Properties predicted by machine learning for real and hypothetical materials (not simulated directly).

With ML-r2SCAN+rVV10, we obtain for Nb₂Cr₇Ni₇Se₂₈S₅ in I4̄m2, no. 119 a shear modulus μ of 25.8 GPa.
With ML-PBEsol, we obtain for Y₃Hf₉N₆O₅ in C2/m, no. 12 a shear modulus μ of 126 GPa.
With ML-r2SCAN, we obtain for Sc₂Pd₅Bi₃ in P4/mmm, no. 123 a shear modulus μ of 20.8 GPa.
With ML-r2SCAN+U, we obtain for CoGaMnO₄ in Ama2, no. 40 a shear modulus μ of 57 GPa.
Calculations on Zr₄PtIn in I422, no. 97 with ML-PBEsol yield a shear modulus μ of 23.8 GPa.
Calculations on Ti5Al9Fe12Cu3 in Pmn21 with ML-r2SCAN yield a shear modulus μ of 76 GPa.
Calculations on spinel Y₂MgTe₄ with ML-r2SCAN+rVV10 yield a shear modulus μ of 14.8 GPa.
Calculations on YAlS in P4/nmm with ML-r2SCAN+rVV10 yield a shear modulus μ of 44.3 GPa.
With ML-r2SCAN+rVV10, we obtain for NiNb₈PTe₈ in C2/m, no. 12 a shear modulus μ of 42.3 GPa.
Calculations on La2Al3Sn4O10 in Cmc21 with ML-r2SCAN+rVV10 yield a shear modulus μ of 35.2 GPa.
Calculations on CoCrB₂O₆ in C2/c, no. 15 with ML-r2SCAN+U yield a shear modulus μ of 149 GPa.
With ML-r2SCAN, we obtain for SiPtBe₂ in Fm3̄m, no. 225 a shear modulus μ of 37.9 GPa.
Calculations on RbAg₂TaS₄ in I222, no. 23 with ML-r2SCAN+rVV10 yield a shear modulus μ of 9.7 GPa.
Calculations on Hf₄CoC₄ in I4/m, no. 87 with ML-r2SCAN yield a shear modulus μ of 139 GPa.
Calculations on C₁₂H₁₀N₂O₇S₂Zn₂ in P1̄, no. 2 with ML-r2SCAN+rVV10 yield a shear modulus μ of 9.3 GPa.
With ML-r2SCAN+U, we obtain for BaV₁₀O₁₇ in C2/c, no. 15 a shear modulus μ of 85 GPa.